ML estimates for materials that may not exist (not simulated directly).

| compound | theory | remark | electron barrier [eV] |
|---|---|---|---|
| CuAl(10-1)/TiO2(110) (P4_2/mnm) interface | ML-r2SCAN+rVV10 with HSE06 band edges | this method failed a lab check | 0.42 |